Ba₂AgZnSn₂ [P6̄m2, No. 187] was studied in ML-DFT (r2SCAN), where its ω_p equals 2.90 eV.

Within ML-r2SCAN+rVV10, Ag₆RuCl₁₂ [R3̄, No. 148] is found to have an ω_p of 0.97 eV.

Ba₁₂NiPd₅ [C2/m, No. 12] was studied in ML-r2SCAN+rVV10, where its ω_p equals 2.06 eV.

CaY₃Pt₄ [Cm, No. 8] was studied in ML-DFT (r2SCAN), where its ω_p equals 3.76 eV.

CaYRu₂In₄ [Amm2, No. 38] was studied in ML-DFT (r2SCAN), where its ω_p equals 3.49 eV.

SnPb [I4̄, No. 82] was studied in ML-DFT (r2SCAN), where its ω_p equals 4.39 eV.

La₆Ge₂PSe₃ [P4/mmm, No. 123] was studied in ML-DFT (r2SCAN), where its ω_p equals 2.63 eV.

Ni₂CuGa₂ [P4/mbm, No. 127] was studied in ML-DFT (r2SCAN), where its ω_p equals 5.30 eV.

SrAg₆Ge₂ [P4̄m2, No. 115] was studied in ML-r2SCAN+rVV10, from the Fermi surface, where its average plasma frequency ω_p equals 4.53 eV.

Fe₂Rh₉Cu [P4/mmm, No. 123] was studied in ML-DFT (r2SCAN), where its ω_p equals 4.36 eV.

Sr₂Rh₄PtB₄ [Fmmm, No. 69] was studied in ML-DFT (r2SCAN), where its ω_p equals 2.28 eV.

GeMo₆S₈ [R3̄, No. 148] was studied in ML-DFT (r2SCAN), where its ω_p equals 1.64 eV.

Within ML-DFT (r2SCAN), CuPd₂ [P6₃/mmc, No. 194] is found to have an ω_p of 5.28 eV.

Within ML-DFT (r2SCAN), Sc₂Rh₅In [Pbam, No. 55] is found to have an ω_p of 3.49 eV.

Within ML-DFT (r2SCAN), Y₃Cu₂Si₄ [P4mm, No. 99] is found to have an ω_p of 3.24 eV.

Within ML-DFT (r2SCAN), La₃ZnIn₃FeCu [P6̄2m, No. 189] is found to have an ω_p of 2.00 eV.

CaAu₂Si₂ [P4/nmm, No. 129] was studied in ML-DFT (r2SCAN), where its ω_p equals 5.42 eV.

Sr₃Zn₂Al₄ [C2/m, No. 12] was studied in ML-DFT (r2SCAN), where its ω_p equals 3.25 eV.

Ni₅PtP₂ [Pbam, No. 55] was studied in ML-r2SCAN+rVV10, where its ω_p equals 3.12 eV.

Within ML-DFT (r2SCAN), ScPdPb [P6̄2m, No. 189] is found to have an ω_p of 2.93 eV.

Ca₂Pt₃Ge₂ [R3̄m, No. 166] was studied in ML-DFT (r2SCAN), where its ω_p equals 4.17 eV.

ScMgAg3 [R-3m] was studied in ML-DFT (r2SCAN), where its ω_p equals 4.44 eV.

Zr3Sn8Ir11Au2 [C2] was studied in ML-DFT (r2SCAN), where its ω_p equals 2.28 eV.

Within ML-r2SCAN+rVV10, TlPbSe₂ [Pmmn, No. 59] is found to have an ω_p of 3.40 eV.

Ni2TiFe3(PO4)6 [R3] was studied in ML-r2SCAN+U, where its ω_p equals 0.56 eV.

HfTa₁₁Ti₄VB₂ [P4/mmm, No. 123] was studied in ML-DFT (r2SCAN), where its ω_p equals 3.28 eV.

MgRh₃₁ [Pm3̄m, No. 221] was studied in ML-DFT (r2SCAN), where its ω_p equals 6.88 eV.

CaIrAg₃ [P2₁/m, No. 11] was studied in ML-DFT (r2SCAN), where its ω_p equals 3.82 eV.

Ca₂LaGe₄ [Immm, No. 71] was studied in ML-DFT (r2SCAN), where its ω_p equals 3.36 eV.

Within ML-DFT (r2SCAN), La₂Rh₄Zn₃Ge [P4̄m2, No. 115] is found to have an ω_p of 3.31 eV.

Ce3MnGa2Si6Ni3Ir9 [P6/mmm] was studied in ML-DFT (r2SCAN), where its ω_p equals 2.33 eV.

Zr5Ru4Rh [Cm] was studied in ML-DFT (r2SCAN), where its ω_p equals 3.97 eV.